Machine-learning estimates, not calculations

## m-HfO2, Mo_Hf-S_O pair
ML-HSE06 results
remark: shallow levels aren't counted
E(-1/-2) − E_VBM: 5.34 eV